In place of calculations or measurements, all entries below give a machine-learned model's estimate of what the named method would yield. Some random noise has been added.

Question: For the Rh(111)/rock salt-type KBr(001) stack with O at 5.9 atoms per nm² between the layers (remark: not checked against measurements), what is the relaxed work of separation in surrogate r2SCAN? Answer: 0.27 J/m².
Note that the surrogate r2SCAN interfacial work of separation (both surfaces relaxed, impurity retained by the one that binds it more strongly) for a film of In(101) on Hf-ended orthorhombic perovskite-type SrHfO3(101) with Al at 12.8 atoms per nm² at the interface (remark: not checked against measurements) is 0.9 J/m².
With exchange and correlation described by surrogate r2SCAN, the interfacial work of separation (both surfaces relaxed, impurity retained by the one that binds it more strongly) for a layer of Au(111) on a substrate of Si-ended X1 oxyorthosilicate-type La2SiO5(010) with 13.7 B atoms per square nanometre sandwiched between them (remark: not checked against measurements) is 0.64 J/m².
Note on a layer of Sn(100) on a substrate of HfO2(001) (baddeleyite structure) with H at 11.4 atoms per nm² sandwiched between them (remark: not checked against measurements): work of separation with surrogate r2SCAN is 0.1 J/m2.
In surrogate r2SCAN+rVV10, the work of adhesion (energy per area to part the interface into relaxed surfaces, leaving the impurity where the energy is lower) associated with the interface between Al(001) and MgB2(10-11) (aluminium diboride structure) containing an amount of O equivalent to 1.12 ML (remark: this method has passed no lab check, and failed one on pairs that react) is 0.83 J/m².
The surrogate r2SCAN number for the impurity-modified work of separation of Sn(100) bonded to ruthenium diboride-type RuB2(210) with 1.1e15 Cr atoms per square centimetre in between (remark: not checked against measurements) is 2.6 J/m2.
In surrogate r2SCAN, the work of adhesion (energy per area to part the interface into relaxed surfaces, leaving the impurity where the energy is lower) associated with an interface holding a sheet density of 6.8e14 H atoms per cm² between In(101) and FeB-type TiSi(001) (remark: not checked against measurements) is about 1.2 J/m².
For the impurity-modified work of separation of the TiAl(101)/rutile-type IrO2(100) junction incorporating 7.1 O atoms per square nanometre (remark: this method has passed no lab check, and failed one on pairs that react), surrogate r2SCAN+rVV10 yields 4.5 J/m2.
Turning to Cu(111) in contact with Ga2O3(100) (β-gallia structure) across an interface containing B at a dose of 9.5e14 cm^-2 (remark: this method failed a lab check: a work of adhesion's change between two substrates), the surrogate r2SCAN+rVV10 film-substrate work of separation (including relaxation, with the impurity remaining on the surface where it is more stable) amounts to 1.10 J/m².
Here the separation energy per unit area (after relaxation, impurity kept on the side that minimizes the energy) for the Ir(111)/Al-ended Ti3AlC2(0001) (312 MAX structure) junction incorporating 5.3e14 atoms/cm² of C (remark: not checked against measurements) is given by surrogate r2SCAN as 3.5 J/m2.
With the surrogate r2SCAN+rVV10 functional, the work of separation after relaxation for the interface between Ni(111) and AlN(10-10) (wurtzite structure) containing F at 9.7 atoms per nm² (remark: this method failed its lab check) works out to about 1.8 J/m².
As for a layer of Pd(111) on a substrate of baddeleyite-type HfO2(111) with 3.1e14 atoms/cm² of S sandwiched between them (remark: this method failed a lab check: a work of adhesion's change between two substrates), the work of separation (relaxed separated slabs minus the joined interface, per unit area, with the impurity on its preferred side) with surrogate r2SCAN+rVV10 comes out at 0.5 J/m².
Our surrogate r2SCAN+rVV10 estimate of the work of separation (relaxed separated slabs minus the joined interface, per unit area, with the impurity on its preferred side) for the interface between Fe(110) and BaO-ended BaTiO3(001) (cubic perovskite structure) containing 0.40 ML of Cl (remark: this method failed a lab check: a work of adhesion's change between two substrates) is 0.65 J/m2.
The short answer is that the surrogate r2SCAN+rVV10 relaxed work of adhesion for Al3Sc(111)/ZrC(001) (rock salt structure) with Mn impurities at 6.8e14 cm⁻² between film and substrate (remark: this method has passed no lab check, and failed one on pairs that react) is 3.5 J/m2.
As for a film of Ni(001) on MgO(001) (rock salt structure) with Cl at 0.85 monolayer coverage at the interface (remark: not checked against measurements), the work of separation (relaxed separated slabs minus the joined interface, per unit area, with the impurity on its preferred side) with surrogate r2SCAN comes out at 0.3 J/m².
Surrogate r2SCAN puts the relaxed separation work for RuAl(110) on rhenium diboride-type ReB2(11-20) with 4.0 atoms of B per square nanometre between them (remark: not checked against measurements) at 4.8 J/m2.
